an ML model of the study of a defect (r2SCAN, against HSE06's band edges) predicts that a molybdenum substitutional on niobium (Mo_Nb) in Li4TaNb3O12 [R3, No. 146] (remark: further charges may be stable) has a defect formation energy for a midgap Fermi level, minimized over the allowed atomic chemical potentials of -1.32 eV. ML-DD-r2SCANH with spin-orbit coupling gives CuZnGaSeS2 [Cc, No. 9] an estimated E_g of 2.05 eV. ML-r2SCAN meta-GGA gives SbTi on amorphous HfO2 (remark: a learned potential made the glass; this method failed a lab check) a gate electrode EWF of 3.83 eV. ML-r2SCAN+rVV10 gives MgGe2Bi2 [R-3m, No. 166] an estimated E_g of 0.00 eV. ML-r2SCAN+rVV10 gives H12C20SN8 [I222, No. 23] a K_0 of 12.0 GPa. ML-r2SCAN+U gives Ti2In2Fe2O9 [Cmcm, No. 63] a K_0 of 181 GPa. ML-HSE06 hybrid DFT gives the (10-1) surface of LiInSeS [C2/m] (from the bulk band edges) an IP of 6.56 eV. ML-r2SCAN+rVV10 with HSE06 band edges predicts that a Mg (0001) coating on ZnF2 (110) has a φ_Bn of 0.60 eV.